Surrogate-model predictions

[surrogate r2SCAN+rVV10] cubic TbNiSb(100) grown on cubic sodium bromide (100): ideal work of separation = 0.49 J/m^2
[surrogate r2SCAN+rVV10] cubic LuMg(100) grown on hexagonal scandium diboride (11-20): ideal work of separation = 3.41 J/m^2
[surrogate r2SCAN+rVV10] tetragonal copper zinc germanium selenide (101) grown on tetragonal germanium dioxide (101): ideal work of separation = 0.75 J/m^2
[surrogate r2SCAN+rVV10] orthorhombic Ir₂Si(001) grown on cubic thorium mononitride (100): ideal work of separation = 3.13 J/m^2
[surrogate r2SCAN+rVV10] P212121 Ag2GeO3(011) on F-43m CdTe(110): ideal work of separation = 1.15 J/m^2
[surrogate r2SCAN+rVV10] half-Heusler VFeSb(110) grown on tetragonal barium ditelluride (112): ideal work of separation = 1.9 J/m^2
[surrogate r2SCAN+rVV10] fcc lead(100) grown on tetragonal NaMgAs(001) (remark: this method failed a lab check: work of separation): ideal work of separation = 0.45 J/m^2
[surrogate r2SCAN+rVV10] hcp thallium(10-10) grown on fluorite-type nickel disilicide (110): ideal work of separation = 1.06 J/m^2
[surrogate r2SCAN+rVV10] rock-salt holmium nitride (100) grown on monoclinic bismuth dioxide (11-1): ideal work of separation = 1.75 J/m^2
[surrogate r2SCAN+rVV10] Pt(001) on B-ended MgB2(0001) (aluminium diboride structure) (remark: this method has passed no lab check, and failed one on pairs that react): ideal work of separation = 4.9 J/m^2
[surrogate r2SCAN+rVV10] hexagonal ruthenium(0001) grown on cubic thallium bromide (110) (remark: this method failed a lab check: work of separation): ideal work of separation = 1.05 J/m^2
[surrogate r2SCAN+rVV10] bcc tungsten(110) grown on anti-Ruddlesden-Popper Ca₄P₂O(001) (remark: this method failed a lab check: work of separation): ideal work of separation = 1.54 J/m^2